This document contains no calculations or measurements, only machine-learned estimates of what each named method would give. Some random noise has been added.

For the segregation energy (minimum dopant energy over interface sites minus its energy within the semiconductor) of an extra titanium atom between lattice sites located at the Si(110)/Ti (hcp) boundary (remark: an idealized interface), surrogate DFT-r2SCAN yields about -2.94 eV.
Within surrogate DFT-HSE06, the association energy (energy released on pairing, with all species neutral) for the nearest-neighbour configuration of an extra gold atom on the monolayer and sulfur on the Se sublattice in ML WSe₂ comes to about 0.21 eV.
Surrogate DFT-r2SCAN relaxed work of separation (cost per unit area of detaching the film, with the impurity on the more favourable face) for RuAl(110) on WC-ended W₂C(110) with nitrogen at 3/4 monolayer coverage trapped beneath the film (remark: not checked against measurements): 1.94 J/m².
Estimated E_bind (positive if bound) for neutral defects for a silver–lanthanum defect pair (AgSi–LaSi) in zincblende SiGe (chemically ordered alloy) (surrogate DFT-HSE06): 1.1 eV.
Surrogate DFT-HSE06 pairing energy for neutral defects (positive means attraction) for P on Si's site next to S on Ge's site in zinc-blende SiGe (F-43m, an ordered alloy): 1.3 eV.
Next is Ba on Mg's site next to interstitial Zn in MgO (Fm-3m), where surrogate DFT-HSE06 puts the pair binding energy for neutral defects (positive means attraction) at about 1.9 eV.
Estimated binding energy (positive if they attract) (between neutral defects) for a nearest-neighbor S$_\text{Ge}$–Ta$_\text{Si}$ pair in zinc-blende SiGe (F$\bar{4}$3m, an ordered alloy) (surrogate DFT-HSE06): about 1.80 eV.
For the relaxed film-substrate work of separation of Sn(100) on Al-ended V₂AlC(0001) with titanium at a dose of 3.5e14 cm^-2 between them (remark: this method has passed no lab check, and failed one on pairs that react), surrogate r2SCAN+rVV10 yields 2.0 J/m².
According to surrogate r2SCAN+rVV10, the relaxed adhesion energy (work per area to split the interface, minimized over which surface keeps the impurity) for Cu(001) on baddeleyite-type HfO₂(1̄11) with 2/3 ML of boron between them (remark: this method failed a lab check: a work of adhesion's change between two substrates) equals about 1.18 J/m².
Our surrogate DFT-r2SCAN estimate of the relaxed work of separation (impurity left on the energetically preferred surface) for the Pd(001)/CdF₂(111) interface with sulfur at 12.8 atoms per nm² (remark: not checked against measurements) is 0.00 J/m².
Turning to Re(0001) in contact with Pb-ended PbTiO₃(100) across an interface containing oxygen at 8.4 atoms per nm² (remark: this method failed a lab check: a work of adhesion's change between two substrates), the surrogate r2SCAN+rVV10 relaxed separation work (lower of the values for leaving the impurity on the film or on the substrate) amounts to 0.5 J/m².
Method: surrogate DFT-HSE06; property: E_bind for neutral defects (energy released on pairing); structure: a Cd–vacancy defect pair (Cd(Si)–V(Ge)) in zinc-blende Si₀.₅Ge₀.₅ (#216, ordered mixed crystal); value: about 1.61 eV.
